Surrogate-model predictions

Formula; Method; Remark; W_sep [J m-2]
Pm-3m SrTl(110) on I-42d AgAlSe2(101); ML-predicted r²SCAN+rVV10; this method failed a lab check: work of separation; 1.1
ErMg(110) [Pm-3m] covered by Cr(110) [Im-3m]; ML-predicted r²SCAN+rVV10; -; 2.8
YCuO2(11-22) [P6_3/mmc] covered by K(100) [Im-3m]; ML-predicted r²SCAN+rVV10; this method failed a lab check: work of separation; 0.8
ZnTe(100) [F-43m] covered by MoSi2(001) [I4/mmm]; ML-predicted r²SCAN+rVV10; this method failed a lab check: work of separation; 1.1
P42/mnm RuO2(110) on F-43m SiC(100); ML-predicted r²SCAN+rVV10; this method failed a lab check: work of separation; 4.6
Pnma Co2Si(100) on Fm-3m Cs2PtCl6(100); ML-predicted r²SCAN+rVV10; this method failed a lab check: work of separation; 0.6
LaLuO3(100) [Pnma] covered by Cu3NbSe4(110) [P-43m]; ML-predicted r²SCAN+rVV10; -; 1
NiSb2(010) [Pnnm] covered by Tm(0001) [P6_3/mmc]; ML-predicted r²SCAN+rVV10; -; 2.8
MgSe2(110) [Pa-3] covered by ZnF2(110) [P4_2/mnm]; ML-predicted r²SCAN+rVV10; -; 1.3
SiC(110) [F-43m] covered by NbSe2(0001) [P6_3/mmc]; ML-predicted r²SCAN+rVV10; this method failed a lab check: work of separation; 0.7
InGaN2(100) [Pmc2_1] [wurtzite (11-20)] covered by ZnCN2(100) [I-42d]; ML-predicted r²SCAN+rVV10; -; 0.7
Pnma LaRhO3(001) on F-43m GaN(110); ML-predicted r²SCAN+rVV10; -; 2.2
Ca2PI(10-14) [R-3m] covered by SiS2(010) [Ibam]; ML-predicted r²SCAN+rVV10; -; 0.2
La(111) on TiSi2(111) (C49 structure); ML-predicted r²SCAN+rVV10; this method has passed no lab check, and failed one on pairs that react; 2.9
LaGa2(10-11) [P6/mmm] covered by Ta(110) [Im-3m]; ML-predicted r²SCAN+rVV10; -; 2.9
ScB12(110) [Fm-3m] covered by Rh(110) [Fm-3m]; ML-predicted r²SCAN+rVV10; -; 5.1
LaInO3(001) with a TiAl(101) overlayer; ML-predicted r²SCAN+rVV10; this method failed a lab check: a work of adhesion's change between two substrates; 3
NaCl(100) [Fm-3m] covered by CoGa3(100) [P4_2/mnm]; ML-predicted r²SCAN+rVV10; this method failed a lab check: work of separation; 0.4
DyH2(110) [Fm-3m] covered by Sr(0001) [P6_3/mmc]; ML-predicted r²SCAN+rVV10; -; 0.9
P2/c ZnWO4(010) on Pbcn AlTaO4(010); ML-predicted r²SCAN+rVV10; -; 1.6
FeCo(110) [Pm-3m] covered by PtSb(10-11) [P6_3/mmc]; ML-predicted r²SCAN+rVV10; -; 2.9
KBr(100) [Fm-3m] covered by WS2(0001) [P6_3/mmc]; ML-predicted r²SCAN+rVV10; -; 0.2
I4/mmm Th2N2Te(101) on Cmc21 Ag2GeS3(110); ML-predicted r²SCAN+rVV10; -; 1.1
HoMg(100) [Pm-3m] covered by Ta2GaC(0001) [P6_3/mmc]; ML-predicted r²SCAN+rVV10; -; 3.2
LiGa(111) [Fd-3m] covered by Ti2O(0001) [P-3m1]; ML-predicted r²SCAN+rVV10; -; 2.1
Si(100) [Fd-3m] covered by Sr2Nb5O9(001) [P4/mmm]; ML-predicted r²SCAN+rVV10; this method failed a lab check: work of separation; 1.3
Pd2B(010) [Pnnm] covered by Ag3Sn(001) [Pmmn]; ML-predicted r²SCAN+rVV10; -; 2.6
AlF3(10-14) [R-3c] covered by BaMgF4(010) [Cmc2_1]; ML-predicted r²SCAN+rVV10; -; 0.9
Hf2N2S(0001) [P-3m1] covered by HfN(100) [Fm-3m]; ML-predicted r²SCAN+rVV10; this method failed a lab check: work of separation; 2.3
TiC(110) with a Pd(001) overlayer; ML-predicted r²SCAN+rVV10; this method has passed no lab check, and failed one on pairs that react; 4.3
BaSO4(100) with a Li(110) overlayer; ML-predicted r²SCAN+rVV10; this method failed a lab check: a work of adhesion's change between two substrates; 1
LuN(100) [Fm-3m] covered by ScNi2(110) [Fd-3m]; ML-predicted r²SCAN+rVV10; this method failed a lab check: work of separation; 2.8